Surrogate-model predictions

surrogate r2SCAN+rVV10 predicts that Pmmm KAuO2(011) covered by P4_2/mnm IrO2(100) (remark: this method failed a lab check: work of separation) has a work of separation of 1.36 J/m².

surrogate r2SCAN+rVV10 gives Cmcm HfGe2(001) covered by Cmcm BaPd(111) a work of separation of 1.7 J/m².

surrogate r2SCAN+rVV10 predicts that Cmcm V2B3(010) covered by P6_3/mmc Ru(10-10) has a work of separation of 5.67 J/m².

surrogate r2SCAN+rVV10 predicts that I4/mcm Mo5Ge3(101) on Pnnm CrB4(001) has a work of separation of 3.98 J/m².

surrogate r2SCAN+rVV10 gives P-3m1 Ba3MgNb2O9(0001) covered by Pm-3m ScAl3(111) (remark: this method failed a lab check: work of separation) a work of separation of 1.66 J/m².

surrogate r2SCAN+rVV10 gives R-3 La4Ti3O12(0001) covered by Pnnm CaBr2(110) a work of separation of 0.32 J/m².

surrogate r2SCAN+rVV10 gives I4/mcm Ta2Ni(110) covered by Cmcm TaB(111) a work of separation of 5.48 J/m².

surrogate r2SCAN+rVV10 predicts that Fd-3m C(111) covered by Pnma IrSi(101) (remark: this method failed a lab check: work of separation) has a work of separation of 4.91 J/m².

surrogate r2SCAN+rVV10 gives a film of Re(0001) on TaN-terminated TaN(0001) (ε-TaN structure) (remark: this method has passed no lab check, and failed one on pairs that react) a work of separation of 3.42 J/m².

surrogate r2SCAN+rVV10 gives C2/m TaTe2(20-1) covered by Fm-3m HfN(100) a work of separation of 1.51 J/m².

surrogate r2SCAN+rVV10 predicts that F-43m NbFeSb(100) covered by Pa-3 CuS2(100) (remark: this method failed a lab check: work of separation) has a work of separation of 2.58 J/m².

surrogate r2SCAN+rVV10 predicts that Fm-3m Fe3Al(111) covered by Cmcm TaB(111) has a work of separation of 4.45 J/m².

surrogate r2SCAN+rVV10 predicts that Fm-3m Li2S(110) covered by Fd-3m Lu2Sn2O7(110) has a work of separation of 0.96 J/m².

surrogate r2SCAN+rVV10 predicts that Fddd TiSi2(111) on P6/mmm MgB2(10-11) has a work of separation of 2.1 J/m².

surrogate r2SCAN+rVV10 predicts that P4/mmm MnPd(001) on P213 RuSi(110) (remark: this method failed a lab check: work of separation) has a work of separation of 3.77 J/m².

surrogate r2SCAN+rVV10 predicts that P-3m1 SrZn2P2(10-11) covered by R-3m SrCN2(11-20) has a work of separation of 0.71 J/m².